Task: estimate the ML-r2SCAN+rVV10 result for amorphous Ga14Ag17Se69 (remark: a learned potential made the glass).
Answer: elastic modulus 27.3 GPa

Q: What does ML-r2SCAN+rVV10 give for non-crystalline silicon boron strontium aluminum oxynitride (B/(Si+B+Sr+Al) = 0.19, Sr/(Si+B+Sr+Al) = 0.08, Al/(Si+B+Sr+Al) = 0.05, N/(N+O) = 0.36) (remark: a learned potential made the glass)?
A: The elastic modulus is 101 GPa.

Q: What does ML-r2SCAN+rVV10 give for amorphous Al50Cr21Mg17B12 oxide (remark: a learned potential made the glass)?
A: The elastic modulus is 107 GPa.

Task: estimate the ML-r2SCAN+rVV10 result for non-crystalline niobium silicon boron oxynitride (Si/(Nb+Si+B) = 0.23, B/(Nb+Si+B) = 0.2, N/(N+O) = 0.31) (remark: a learned potential made the glass).
Answer: elastic modulus 100 GPa

Task: estimate the ML-r2SCAN+rVV10 result for amorphous C62Nb17N16H5 at 2.098 g/cm³ (remark: a learned potential made the glass).
Answer: elastic modulus 177 GPa

Q: What does ML-r2SCAN+rVV10 give for non-crystalline Ga$_{0.4}$Sn$_{0.22}$Zn$_{0.19}$In$_{0.19}$O$_{1.52}$ (remark: a learned potential made the glass)?
A: The elastic modulus is 114 GPa.

Q: What does ML-r2SCAN+rVV10 give for non-crystalline Si$_{0.57}$Zr$_{0.43}$O$_{2}$ (remark: a learned potential made the glass)?
A: The elastic modulus is 81 GPa.

Task: estimate the ML-r2SCAN+rVV10 result for non-crystalline Ge$_{0.06}$Si$_{0.09}$As$_{0.27}$Se$_{0.58}$ (remark: a learned potential made the glass).
Answer: elastic modulus 14.6 GPa

Task: estimate the ML-r2SCAN+rVV10 result for amorphous Zn57Sn22In12Ge9 oxide (remark: a learned potential made the glass).
Answer: elastic modulus 103 GPa

Q: What does ML-r2SCAN+rVV10 give for non-crystalline In$_{0.42}$Sn$_{0.29}$W$_{0.15}$Ga$_{0.14}$O$_{1.87}$ (remark: a learned potential made the glass)?
A: The elastic modulus is 102 GPa.

Task: estimate the ML-r2SCAN+rVV10 result for non-crystalline La$_{0.65}$Hf$_{0.24}$Si$_{0.11}$O$_{1.68}$ (remark: a learned potential made the glass).
Answer: elastic modulus 90 GPa

Task: estimate the ML-r2SCAN+rVV10 result for amorphous La82As18 oxide (remark: a learned potential made the glass).
Answer: elastic modulus 75 GPa

Task: estimate the ML-r²SCAN result for a-Co$_{0.54}$W$_{0.46}$ (remark: a learned potential made the glass; the modulus is about 15% above a fully relaxed glass's).
Answer: elastic modulus 200 GPa

Q: What does ML-r2SCAN+rVV10 give for non-crystalline Zr$_{0.62}$Al$_{0.26}$La$_{0.06}$Y$_{0.06}$O$_{1.81}$ (remark: a learned potential made the glass)?
A: The elastic modulus is 135 GPa.

Task: estimate the ML-r2SCAN+rVV10 result for non-crystalline silicon aluminum oxynitride (Al/(Si+Al) = 0.13, N/(N+O) = 0.08) (remark: a learned potential made the glass).
Answer: elastic modulus 84 GPa

Task: estimate the ML-r2SCAN+rVV10 result for non-crystalline Hf$_{0.36}$Al$_{0.33}$Ti$_{0.31}$O$_{1.84}$ (remark: a learned potential made the glass).
Answer: elastic modulus 144 GPa

Task: estimate the ML-r2SCAN+rVV10 result for amorphous Al50Si25La25 oxynitride with 50% N (remark: a learned potential made the glass).
Answer: elastic modulus 134 GPa

Q: What does ML-r2SCAN+rVV10 give for non-crystalline In$_{0.55}$Ge$_{0.25}$Ga$_{0.2}$O$_{1.63}$ (remark: a learned potential made the glass)?
A: The elastic modulus is 100 GPa.

Task: estimate the ML-r2SCAN+rVV10 result for non-crystalline Ge$_{0.37}$Te$_{0.26}$S$_{0.37}$ (remark: a learned potential made the glass).
Answer: elastic modulus 22.1 GPa

Q: What does ML-r2SCAN+rVV10 give for non-crystalline Bi$_{0.39}$Te$_{0.51}$Se$_{0.1}$ (remark: a learned potential made the glass)?
A: The elastic modulus is 22.7 GPa.

Task: estimate the ML-r2SCAN+rVV10 result for amorphous Fe52Pt48 oxynitride with 37% N (remark: a learned potential made the glass).
Answer: elastic modulus 99 GPa

Q: What does ML-r2SCAN+rVV10 give for non-crystalline Ga$_{0.44}$Sn$_{0.3}$In$_{0.26}$O$_{x}$ (remark: a learned potential made the glass)?
A: The elastic modulus is 121 GPa.

Q: What does ML-r2SCAN+rVV10 give for non-crystalline silicon niobium oxynitride (Nb/(Si+Nb) = 0.21, N/(N+O) = 0.61) (remark: a learned potential made the glass)?
A: The elastic modulus is 161 GPa.

Task: estimate the ML-r2SCAN+rVV10 result for amorphous Si87Zr13 oxynitride with 37% N (remark: a learned potential made the glass).
Answer: elastic modulus 128 GPa

Q: What does ML-r2SCAN+rVV10 give for non-crystalline Ni$_{0.3}$N$_{0.26}$H$_{0.44}$ (ρ = 1.638 g/cm³) (remark: a learned potential made the glass)?
A: The elastic modulus is 53 GPa.

Q: What does ML-r2SCAN+rVV10 give for non-crystalline zirconium hafnium tellurium oxynitride (Hf/(Zr+Hf+Te) = 0.17, Te/(Zr+Hf+Te) = 0.17, N/(N+O) = 0.48) (remark: a learned potential made the glass)?
A: The elastic modulus is 132 GPa.

Task: estimate the ML-r2SCAN+rVV10 result for non-crystalline germanium yttrium oxynitride (Y/(Ge+Y) = 0.21, N/(N+O) = 0.46) (remark: a learned potential made the glass).
Answer: elastic modulus 107 GPa

Q: What does ML-r2SCAN+rVV10 give for non-crystalline Ca$_{0.66}$Zr$_{0.19}$La$_{0.15}$O$_{1.27}$ (remark: a learned potential made the glass)?
A: The elastic modulus is 80 GPa.

Q: What does ML-r2SCAN+rVV10 give for non-crystalline Si$_{0.66}$B$_{0.21}$Al$_{0.13}$O$_{1.83}$ (remark: a learned potential made the glass)?
A: The elastic modulus is 59 GPa.

Q: What does ML-r2SCAN+rVV10 give for non-crystalline Sn$_{0.59}$Al$_{0.19}$In$_{0.17}$Zn$_{0.05}$O$_{1.77}$ (remark: a learned potential made the glass)?
A: The elastic modulus is 131 GPa.

Task: estimate the ML-r²SCAN result for a-Fe$_{0.64}$Al$_{0.16}$W$_{0.14}$Zr$_{0.06}$ (remark: a learned potential made the glass; the modulus is about 15% above a fully relaxed glass's).
Answer: elastic modulus 143 GPa

Q: What does ML-r2SCAN+rVV10 give for amorphous Hf54Zr34La12 oxide (remark: a learned potential made the glass)?
A: The elastic modulus is 134 GPa.